A machine-learned model estimated all of the following values to approximate the stated functional; they are not calculations or measurements. Some random noise has been added.

Turning to a vacancy of Sn next to interstitial Pd in alpha-SnO (P4/nmm), the ML-HSE06 complex binding energy (isolated defects minus complex) for neutral defects amounts to 0.6 eV.
The ML-HSE06 functional places the pairing energy (neutral defects, positive if bound) for a copper–phosphorus defect pair (Cuᵢ–P_O) in rhombohedral lanthanum aluminum oxide at 4.3 eV.
System: the S adatom and La occupying one Te site on neighbouring sites in 1L MoTe2; functional: ML-HSE06; pair stabilization energy (energy saved by combining two neutral defects into a neutral complex): about 1.9 eV.
In the case of H incorporated on the N sublattice complexed with P incorporated on the N sublattice in cubic BN (F-43m), the binding energy E_b (neutral defects, positive means attraction) from ML-HSE06 is 1.6 eV.
Note that the ML-HSE06 binding energy (positive if they attract) (between neutral defects) for the Hf-N pair (Hf_{i}–N_{Te}) in zinc telluride (ZnTe) is 2.7 eV.
Density functional theory with ML-HSE06 puts the binding energy E_b (neutral defects, positive if bound) for As on Ge's site next to Be on Ge's site in rutile GeO2 (P42/mnm) at about 3.8 eV.
For reference, the ML-HSE06 association energy (neutral pair from neutral constituents, positive = bound) for the P_Ti-Si_Ti associate in tetragonal strontium titanate (#140) is 1.1 eV.
In ML-HSE06, the association energy (> 0 is attractive) for neutral pair from neutral constituents associated with Re on Zn's site next to Si on Zn's site in wurtzite ZnO (P63mc) is 0.00 eV.
Going by ML-HSE06, the binding energy (positive if they attract) (between neutral defects) for Li_i-Se_N in BN (F-43m, #216) should be 0.2 eV.
Next is Be at the Sc position complexed with Na at the Sc position in C-type Sc2O3, where ML-HSE06 puts the complex binding energy for neutral defects (energy released on pairing) at about -0.1 eV.
Based on ML-HSE06, the binding energy (positive if they attract) (between neutral defects) for the (Ge<sub>Zr</sub> + Al<sub>Zr</sub>) complex in monoclinic zirconium(IV) oxide (P2<sub>1</sub>/c) is estimated at about 0.3 eV.
For the binding energy of the complex for neutral pair from neutral constituents (positive = bound) for Bi on S's site next to Cu on W's site in 2H-WS2 (P63/mmc), the ML-HSE06 value is 1.1 eV.
Density functional theory with ML-HSE06 puts the E_b for neutral pair from neutral constituents (> 0 is attractive) for an oxygen vacancy complexed with a tungsten interstitial defect in θ-Al2O3 (C2/m) at about 3.5 eV.
Checked the ML-HSE06 E_b (positive = bound) for neutral pair from neutral constituents for the (Te(P) + Zr(i)) complex in 3C-gallium phosphide and got -0.1 eV.
The value we adopt for the ML-HSE06 E_bind (neutral pair from neutral constituents, energy cost of separating the pair) of a H–Sb defect pair (H_Te–Sb_Te) in zinc telluride (F4̄3m, No. 216) is 0.8 eV.
